Machine-learning estimates, not calculations

1. monoclinic HfO2 (P21/c, #14), Al incorporated on the Hf sublattice complexed with Sr incorporated on the Hf sublattice: ML-estimated HSE06 (remark: shallow levels aren't counted) transition level above valence band (0/-1) 0.8 eV
2. 4H-SiC (P63mc), Cl on C's site next to Cl on C's site: ML-HSE06 binding energy (positive if they attract) (between neutral defects) 1.17 eV
3. alpha-Al2O3 (R-3c, #167), Al vacancy defect complexed with Na in an interstitial position: ML-HSE06 binding energy (positive if they attract) (v_Al(+1) + Na_i(+1) → v_Al–Na_i(+2)) 1.07 eV